Estimates for ideal, clean interfaces

fluorite-structured ThO2(110) covered by Sc(0001) by ML-estimated r2SCAN+rVV10 (remark: this method failed a lab check: a work of adhesion's change between two substrates) -> interface separation energy 1.69 J/m²
I41md TaAs(001) on Pca21 HfO2(100) by ML-estimated r2SCAN+rVV10 (remark: this method failed a lab check: work of separation) -> work of separation per unit area 1.2 J/m²
PaN(100) [Fm-3m] grown on AgAlTe2(110) [I-42d] by ML-estimated r2SCAN+rVV10 (remark: this method failed a lab check: work of separation) -> work of separation per unit area 1.28 J/m²
R-3m GaGeTe(0001) on C2/m Y2Si2O7(010) by ML-estimated r2SCAN+rVV10 -> work of separation per unit area 0.43 J/m²
Fd-3m YRh2(100) on Pnma HfSi(210) by ML-estimated r2SCAN+rVV10 -> work of separation per unit area 3.3 J/m²
FePt(101) [P4/mmm] grown on HfTe5(010) [Cmcm] by ML-estimated r2SCAN+rVV10 -> work of separation per unit area 0.85 J/m²
P6/mmm ScB2(10-11) on I4/mmm Na2HgO2(110) by ML-estimated r2SCAN+rVV10 (remark: this method failed a lab check: work of separation) -> work of separation per unit area 3.56 J/m²
LuMg(110) [Pm-3m] grown on V3B4(001) [Immm] by ML-estimated r2SCAN+rVV10 -> work of separation per unit area 3.48 J/m²
R-3m Ti8C5(01-15) on F-43m InP(110) by ML-estimated r2SCAN+rVV10 (remark: this method failed a lab check: work of separation) -> work of separation per unit area 2.23 J/m²
Hf-terminated aluminium diboride-structured HfB2(0001) covered by Pd(111) by ML-estimated r2SCAN+rVV10 (remark: this method has passed no lab check, and failed one on pairs that react) -> interface separation energy 5.7 J/m²
Cmcm NbB(111) on Pm-3m ErMg(111) by ML-estimated r2SCAN+rVV10 -> work of separation per unit area 3.24 J/m²
P63mc GaN(10-10) on Cmc21 Ge2ON2(010) by ML-estimated r2SCAN+rVV10 -> work of separation per unit area 3.42 J/m²
Pnma SrRuO3(010) on P6/mmm NbAu2(11-20) by ML-estimated r2SCAN+rVV10 -> work of separation per unit area 3.08 J/m²
Ni(111) [Fm-3m] grown on KBr(100) [Fm-3m] by ML-estimated r2SCAN+rVV10 (remark: this method failed a lab check: work of separation) -> work of separation per unit area 0.44 J/m²
Ce(111) on Al2O3(0001) (corundum structure) by ML-estimated r2SCAN+rVV10 (remark: this method failed a lab check: a work of adhesion's change between two substrates) -> interface separation energy 1.98 J/m²
KHoS2(0001) [R-3m] grown on BaH2(001) [Pnma] by ML-estimated r2SCAN+rVV10 -> work of separation per unit area 0.65 J/m²
Fm-3m BaS(100) on F-43m BeTe(100) by ML-estimated r2SCAN+rVV10 -> work of separation per unit area 0.76 J/m²
Ta(111) [Im-3m] grown on LaS(100) [Fm-3m] by ML-estimated r2SCAN+rVV10 -> work of separation per unit area 2.26 J/m²
HfSi(001) [Pnma] grown on Ba2ZnBi2(010) [Ibam] by ML-estimated r2SCAN+rVV10 (remark: this method failed a lab check: work of separation) -> work of separation per unit area 0.95 J/m²
BaHI(001) [P4/nmm] grown on GeO2(10-11) [P3_121] by ML-estimated r2SCAN+rVV10 -> work of separation per unit area 0.4 J/m²
P213 CoSi(100) on Fm-3m TmN(100) by ML-estimated r2SCAN+rVV10 (remark: this method failed a lab check: work of separation) -> work of separation per unit area 1.99 J/m²
P63/mmc Co(0001) on Fm-3m KI(110) by ML-estimated r2SCAN+rVV10 (remark: this method failed a lab check: work of separation) -> work of separation per unit area 0.54 J/m²
Fm-3m Pb(100) on Fm-3m Au(100) by ML-estimated r2SCAN+rVV10 -> work of separation per unit area 1.81 J/m²
antifluorite-structured Li2O(111) covered by Pd(111) by ML-estimated r2SCAN+rVV10 (remark: this method failed a lab check: a work of adhesion's change between two substrates) -> interface separation energy 0.81 J/m²
SiSe2(010) [Ibam] grown on GeTe(110) [Fm-3m] by ML-estimated r2SCAN+rVV10 -> work of separation per unit area 0.22 J/m²
TiRu(110) [Pm-3m] grown on IrAs3(110) [Im-3] by ML-estimated r2SCAN+rVV10 (remark: this method failed a lab check: work of separation) -> work of separation per unit area 3.25 J/m²
TlAlF4(001) [P4/mmm] grown on SiO2(001) [P4_12_12] by ML-estimated r2SCAN+rVV10 -> work of separation per unit area 0.89 J/m²
La2Si2O7(001) [P2_1/c] grown on MnO2(101) [P4_2/mnm] by ML-estimated r2SCAN+rVV10 -> work of separation per unit area 1.71 J/m²
ZnTe(111)A [F-43m] grown on Ga4GeO8(20-1) [C2/m] by ML-estimated r2SCAN+rVV10 -> work of separation per unit area 0.92 J/m²
Pm-3m CuAu3(111) on R-3m Bi4Se3(0001) by ML-estimated r2SCAN+rVV10 -> work of separation per unit area 0.99 J/m²
Ni2Si(001) [Pnma] grown on Yb(111) [Fm-3m] by ML-estimated r2SCAN+rVV10 -> work of separation per unit area 2.91 J/m²
Pt3Si(110) [C2/m] grown on BaAg5(10-10) [P6/mmm] by ML-estimated r2SCAN+rVV10 -> work of separation per unit area 2.38 J/m²